Surrogate-model predictions

ML-estimated HSE06 run on 4H-silicon carbide, Ca substitutional on Si paired with O at an interstitial site (Ca_Si–O_i) finished: E_bind ((Ca_Si-O_i)′′ formed from Ca_Si′′ + O_i^×, positive means attraction) = 0.68 eV
surrogate HSE06 run on Si2N2O (Cmc21), B on Si's site next to La on Si's site finished: E_bind (Fermi energy at the conduction band edge, positive means attraction) = -0.24 eV
estimated HSE06 run on cubic yttrium oxide (#206), Mo substitutional on Y paired with a Ti substitutional on Y (Mo_Y–Ti_Y) (remark: shallow levels aren't counted) finished: transition level ε(+3/+2) measured from the VBM = 2.35 eV
estimated HSE06 run on bixbyite indium oxide, Cd substitutional on In paired with a N substitutional on O (Cd_In–N_O) finished: E_bind ((Cd_In-N_O)′ formed from Cd_In′ + N_O^×, positive means attraction) = 0.13 eV
surrogate HSE06 run on monoclinic ZrO2 (P21/c), Ca on Zr's site next to interstitial Zr (remark: shallow levels aren't counted) finished: transition level ε(0/-1) measured from the VBM = 4.65 eV
surrogate HSE06 run on InGaZnO4 (P2/m), Zr on Zn's site next to interstitial O, an ordered alloy finished: E_bind ((Zr_Zn-O_i)^•• formed from Zr_Zn^•• + O_i^×, positive means attraction) = 0.28 eV
ML-HSE06 run on tungstenite (tungsten disulfide) (#194), C at an interstitial site paired with K at an interstitial site (C_i–K_i) finished: E_bind (Fermi energy at the valence band edge, positive means attraction) = -0.5 eV
estimated HSE06 run on wurtzite aluminum nitride, Re substitutional on Al paired with a Re substitutional on Al (Re_Al–Re_Al) finished: E_bind (Fermi energy at the conduction band edge, positive means attraction) = 0.71 eV
ML-HSE06 run on wurtzite GaN (P63mc), As on N's site next to interstitial Cu finished: E_bind ((As_N-Cu_i)′ formed from As_N^× + Cu_i′, positive means attraction) = 0.54 eV
ML-estimated HSE06 run on zircon-type hafnium silicate, Cd substitutional on Si paired with a Nb substitutional on Si (Cd_Si–Nb_Si) finished: E_bind (neutral pair from neutral constituents, positive means attraction) = 3.98 eV
surrogate HSE06 run on 2H-molybdenum disulfide, Ga substitutional on Mo paired with an Y substitutional on Mo (Ga_Mo–Y_Mo) finished: E_bind ((Ga_Mo-Y_Mo)′ formed from Ga_Mo^× + Y_Mo′, positive means attraction) = 0.65 eV
estimated HSE06 run on rutile TiO2 (P42/mnm), Se on O's site next to W on Ti's site (remark: shallow levels aren't counted) finished: transition level ε(+6/+4) measured from the VBM = 0.68 eV